# Neural-network predictions for real and hypothetical materials

YSrB4 (Pbam), (041) surface | an ML model of the study of adsorption in HSE06 (starting from r2SCAN's structures) | adsorption energy of S by HSE06: -3.04 eV
MgNi2In2 (P-3m1), (0001) facet | ML-r2SCAN meta-GGA | adsorption energy of NH3 by r2SCAN: -0.67 eV
Hf2PdCu (P4/mmm), (100) facet | ML-BEEF-vdW, on RPBE's structures | adsorption energy of H by BEEF-vdW: -0.71 eV
Cr3BeSiB4 (Imm2), (010) facet | an ML model of the study of adsorption in HSE06+D4 (starting from r2SCAN's structures) | adsorption energy of N by HSE06+D4: -1.07 eV